## amorphous Si0.8Hg0.2O1.8 in contact with 3C-SiC
ML-r2SCAN with hybrid band edges results
remark: a learned potential made the glass; this method failed a lab check
electron barrier: 1.97 eV